Surrogate-model predictions

According to ML-HSE06, Mn on Al's site next to S on N's site in wurtzite AlN [P63mc] (remark: shallow levels aren't counted) has a (+/2+) level relative to the valence band maximum of 0.62 eV.
At the ML-predicted HSE06 level, a defect pair of a F interstitial and a K interstitial in alpha-quartz SiO₂ [P3₂21] shows a binding energy E_b (Fermi level at the conduction band minimum, > 0 is attractive) of -0.13 eV.
According to ML-estimated HSE06, a defect pair of Nb incorporated on the Al sublattice and Sb incorporated on the Al sublattice in α-Al₂O₃ [R-3c] (remark: shallow levels aren't counted) has a (3-/2-) level relative to the valence band maximum of 7.65 eV.
At the estimated HSE06 level, a defect pair of C incorporated on the N sublattice and a Li interstitial in hexagonal BN (remark: shallow levels aren't counted) shows a (0/+) level relative to the valence band maximum of 0.85 eV.